Surrogate-model predictions

{"compound": "ZnTe (zinc telluride)", "system": "Zr_i diffusion, 2+ charge state", "method": "ML-HSE", "migration barrier [eV]": 1.32}